Surrogate-model predictions

At the ML-predicted HSE06 level, C on O's site next to Se on O's site in monoclinic ZrO2 [P21/c] shows a binding energy for C(O)^4+ + Se(O)^0 -> (C(O)-Se(O))^4+ (energy cost of separating the pair) of 0.99 eV.
At the ML-HSE06 level, the Nb-Nb pair (Nb(Hf)–Nb(Hf)) in monoclinic hafnium(IV) oxide [P21/c] shows a binding energy for Fermi level at the conduction band minimum (energy cost of separating the pair) of -0.09 eV.
According to surrogate HSE06, the O-Ga pair (O(i)–Ga(C)) in zinc-blende carborundum has a binding energy for Ga(C)^+ + O(i)^0 -> (Ga(C)-O(i))^+ (energy cost of separating the pair) of 1.22 eV.
At the surrogate HSE06 level, Zr on Ga's site next to interstitial Cl in wurtzite GaN [P63mc] shows a binding energy for Fermi level at the conduction band minimum (energy cost of separating the pair) of 1.03 eV.